InAlO₃ (011̄2) (R3c, no. 161), from the bulk band edges; ML-r2SCAN+rVV10; IP 6.70 eV
Sr₃Sc₄O₉ (001) (P1̄, no. 2), from the bulk band edges; ML-r2SCAN meta-GGA; IP 4.65 eV